{"compound": "Na2Zn2O3", "space_group": "P43212", "method": "ML-DFT-r2SCAN", "hole effective mass [mₑ]": 2.48}
{"compound": "C5Br4AgF3N2O3Se", "space_group": "C2/c", "method": "ML-r2SCAN+rVV10", "hole effective mass [mₑ]": 4.1}
{"compound": "C16H12Tl2O6", "space_group": "P21/c", "method": "ML-r2SCAN+rVV10", "hole effective mass [mₑ]": 5.3}
{"compound": "SnWO5", "space_group": "C2/c", "method": "ML-DFT-r2SCAN", "hole effective mass [mₑ]": 2.54}